Properties predicted by machine learning for possibly hypothetical materials (not calculations):

Crystal, Symmetry, System, Theory, Remark, Result
MoP (0001) (P6̄m2) on top of YF₃ (101) (Pnma), -, -, ML-r²SCAN+rVV10 with HSE06 band edges, this method failed a lab check, n-type Schottky barrier 3.18 eV
R3m BaTiO3(11-20) on P63/mmc MoTe2(0001), -, -, ML-r²SCAN+rVV10, this method failed a lab check, work of separation 0.34 J/m^2
orthorhombic La₄MgOs₃, No. 25, -, ML-r²SCAN, -, plasma frequency 2.44 eV
"Si (001) covered by ZrIr₃, with Ba segregated at the interface", -, -, ML-r²SCAN with HSE06 band edges, this method failed a lab check, n-type Schottky barrier 0.38 eV
ML Bi₂Se₃/NbN (100) interface, -, -, ML-r²SCAN+rVV10, -, unrelaxed work of separation W_sep 1.55 J/m^2
Ga3AlN4, Pm, Si on Al's site, ML-HSE, further charges may be stable, E(0/1+) - E_VBM 3.75 eV
monoclinic Si(SO₃)₂, No. 14, silicon-site gallium (Ga_{Si}), ML-HSE, further charges may be stable, E(0/1+) - E_VBM 0.83 eV
Na2HgTiSe4, Pc, -, ML-r²SCAN+rVV10, -, enthalpy of formation -1.00 eV atom⁻¹
CdGeAs₂ (110) (I4̄2d) on 6H SiC (0001)B, -, -, ML-r²SCAN+rVV10, this method failed a lab check, work of separation 2.17 J/m^2
monoclinic MgMoO₄, No. 12, magnesium-site lithium (Li_{Mg}), ML-r²SCAN with HSE06 band edges, further charges may be stable, E(0/1+) - E_VBM 0.91 eV
trigonal Eu₄Hf₁₃N₂₁, No. 143, -, ML-r²SCAN, -, rigidity modulus 101 GPa
monoclinic Cd₆TiO₈, No. 12, -, ML-r²SCAN, -, "Tr(κ_L)/3 of the isotopically pure material at 300 K (BTE, r2SCAN functional) 3.7 W/(m K)"